| compound | space group | functional | bulk modulus B [GPa] |
|---|---|---|---|
| cubic Mg2MnO4 | Fd-3m | ML-r²SCAN+U | 164 |
| monoclinic Pd6CoW | C2/m | ML-r2SCAN meta-GGA | 201 |
| monoclinic RhAlLi2O4 | C2/m | ML-r2SCAN meta-GGA | 141 |
| orthorhombic BeTeS3 | Pna21 | ML-r²SCAN+rVV10 | 31 |
| monoclinic Rh2Ir3Sn6Co3Fe | Pm | ML-r2SCAN meta-GGA | 148 |
| rhombohedral V8PdZr3 | R3m | ML-r2SCAN meta-GGA | 136 |
| Y3Nb2Cu | P-3m1 | ML-r2SCAN meta-GGA | 74 |
| tetragonal GaZn3Ni4 | I4/mmm | ML-r2SCAN meta-GGA | 172 |